Machine-learning estimates for real and hypothetical materials (not calculations).

ML-HSE06 with spin–orbit coupling gives Al0.625Ga0.375Sb/In0.125Al0.875As0.125Sb0.875 on Al0.0625Ga0.9375Sb(110) (remark: this method failed a lab check) a valence band discontinuity ΔE_v (positive if higher in the first layer) of 0.2 eV.
ML-HSE06 with spin–orbit coupling gives the In₀.₆₂₅Al₀.₃₇₅As₀.₂₅P₀.₇₅/AlₓGa₁₋ₓAs (x = 0.125) interface, (001) orientation, at the in-plane lattice constant of GaAs (remark: this method failed a lab check) a valence band discontinuity ΔE_v (positive if higher in the first layer) of -0.4 eV.
ML-HSE06 with spin–orbit coupling predicts that Hg0.25Mg0.75Te/Hg0.125Cd0.875Te on CdTe(001) (remark: this method failed a lab check) has a valence band discontinuity ΔE_v (positive if higher in the first layer) of -0.4 eV.
ML-HSE06 with spin–orbit coupling predicts that In0.125Al0.875P0.25Sb0.75/In0.1875Al0.75Ga0.0625P on In0.625Al0.375P(110) (remark: this method failed a lab check) has a valence band discontinuity ΔE_v (positive if higher in the first layer) of 1.2 eV.
ML-HSE06 with spin–orbit coupling gives the AlAs/In₀.₅Ga₀.₅As₀.₅P₀.₅ interface, (110) orientation, at the in-plane lattice constant of In₀.₁₈₇₅Al₀.₈₁₂₅P (remark: this method failed a lab check) a valence band discontinuity ΔE_v (positive if higher in the first layer) of -0.5 eV.
ML-HSE06 with spin–orbit coupling gives the GaAs₁₋ₓSbₓ (x = 0.6875)/AlₓGa₁₋ₓAs (x = 0.5625) interface, (001) orientation, at the in-plane lattice constant of GaP (remark: this method failed a lab check) a valence band discontinuity ΔE_v (positive if higher in the first layer) of 1.3 eV.
ML-HSE06 with spin–orbit coupling predicts that Si0.0625Ge0.9375/Si0.96875Sn0.03125 on GaAs(001) (remark: this method failed a lab check) has a valence band discontinuity ΔE_v (positive if higher in the first layer) of 0.5 eV.
ML-HSE06 with spin–orbit coupling predicts that Si0.375Ge0.625/Si0.15625Ge0.84375 on Si0.28125Ge0.71875(110) (remark: this method failed a lab check) has a valence band discontinuity ΔE_v (positive if higher in the first layer) of -0.2 eV.
ML-HSE06 with spin–orbit coupling gives the Zn₀.₂₅Cd₀.₃₁₂₅Mg₀.₄₃₇₅S/GaAs interface, (001) orientation, at the in-plane lattice constant of Zn₀.₆₈₇₅Cd₀.₃₁₂₅S (remark: this method failed a lab check) a valence band discontinuity ΔE_v (positive if higher in the first layer) of -1.9 eV.
ML-HSE06 with spin–orbit coupling gives the InP/In₀.₃₇₅Ga₀.₆₂₅As₀.₁₈₇₅P₀.₈₁₂₅ interface, (110) orientation, at the in-plane lattice constant of GaAs (remark: this method failed a lab check) a valence band discontinuity ΔE_v (positive if higher in the first layer) of 0.1 eV.
ML-HSE06 with spin–orbit coupling predicts that the AlₓGa₁₋ₓAs (x = 0.9375)/AlₓGa₁₋ₓAs (x = 0.4375) interface, (001) orientation, at the in-plane lattice constant of GaAs (remark: this method failed a lab check) has a valence band discontinuity ΔE_v (positive if higher in the first layer) of -0.3 eV.
ML-HSE06 with spin–orbit coupling gives Si0.71875Ge0.28125/Si0.40625Ge0.53125Sn0.0625 on InP(001) (remark: this method failed a lab check) a valence band discontinuity ΔE_v (positive if higher in the first layer) of -0.2 eV.
ML-HSE06 with spin–orbit coupling predicts that Sn/CdS on InP(001) (remark: this method failed a lab check) has a valence band discontinuity ΔE_v (positive if higher in the first layer) of 1.8 eV.
ML-HSE06 with spin–orbit coupling gives Zn0.75Mg0.25Se/ZnS0.125Se0.5Te0.375 on GaAs(110) (remark: this method failed a lab check) a valence band discontinuity ΔE_v (positive if higher in the first layer) of -0.8 eV.
ML-HSE06 with spin–orbit coupling predicts that the AlAs₁₋ₓSbₓ (x = 0.625)/GaSb interface, (001) orientation, at the in-plane lattice constant of AlAs₀.₅Sb₀.₅ (remark: this method failed a lab check) has a valence band discontinuity ΔE_v (positive if higher in the first layer) of -0.8 eV.
ML-HSE06 with spin–orbit coupling gives the InₓGa₁₋ₓAs (x = 0.125)/Al₀.₃₁₂₅Ga₀.₆₈₇₅As₀.₀₆₂₅P₀.₉₃₇₅ interface, (001) orientation, at the in-plane lattice constant of AlAs₀.₁₈₇₅P₀.₈₁₂₅ (remark: this method failed a lab check) a valence band discontinuity ΔE_v (positive if higher in the first layer) of 0.8 eV.
ML-HSE06 with spin–orbit coupling gives In0.4375Ga0.5625As0.6875P0.3125/Al0.625Ga0.375As on In0.25Al0.75As(001) (remark: this method failed a lab check) a valence band discontinuity ΔE_v (positive if higher in the first layer) of 0.2 eV.
ML-HSE06 with spin–orbit coupling gives the AlₓGa₁₋ₓSb (x = 0.5625)/GaAs₁₋ₓSbₓ (x = 0.8125) interface, (001) orientation, at the in-plane lattice constant of GaSb (remark: this method failed a lab check) a valence band discontinuity ΔE_v (positive if higher in the first layer) of -0.2 eV.
ML-HSE06 with spin–orbit coupling predicts that AlAs0.5P0.5/In0.125Al0.1875Ga0.6875As on GaP(001) (remark: this method failed a lab check) has a valence band discontinuity ΔE_v (positive if higher in the first layer) of -0.9 eV.
ML-HSE06 with spin–orbit coupling gives the InₓGa₁₋ₓAs (x = 0.75)/In₀.₅Al₀.₅As₀.₇₅P₀.₂₅ interface, (001) orientation, at the in-plane lattice constant of In₀.₅Al₀.₅As (remark: this method failed a lab check) a valence band discontinuity ΔE_v (positive if higher in the first layer) of 0.4 eV.
ML-HSE06 with spin–orbit coupling gives the In₀.₁₂₅Al₀.₇₅Ga₀.₁₂₅N/AlₓGa₁₋ₓN (x = 0.375) interface, (0001) orientation, at the in-plane lattice constant of GaN (remark: this method failed a lab check) a valence band discontinuity ΔE_v (positive if higher in the first layer) of -0.1 eV.
ML-HSE06 with spin–orbit coupling gives the In₀.₆₂₅Ga₀.₃₇₅As₀.₆₂₅Sb₀.₃₇₅/In₀.₂₅Al₀.₃₇₅Ga₀.₃₇₅As interface, (001) orientation, at the in-plane lattice constant of InP (remark: this method failed a lab check) a valence band discontinuity ΔE_v (positive if higher in the first layer) of 0.6 eV.
ML-HSE06 with spin–orbit coupling gives the In₀.₆₈₇₅Al₀.₁₂₅Ga₀.₁₈₇₅P/Al₀.₂₅Ga₀.₇₅As₀.₆₈₇₅Sb₀.₃₁₂₅ interface, (001) orientation, at the in-plane lattice constant of InP (remark: this method failed a lab check) a valence band discontinuity ΔE_v (positive if higher in the first layer) of -0.6 eV.
ML-HSE06 with spin–orbit coupling predicts that the In₀.₅Ga₀.₅As₀.₉₃₇₅Sb₀.₀₆₂₅/In₀.₁₈₇₅Al₀.₃₇₅Ga₀.₄₃₇₅As interface, (110) orientation, at the in-plane lattice constant of GaAs (remark: this method failed a lab check) has a valence band discontinuity ΔE_v (positive if higher in the first layer) of 0.4 eV.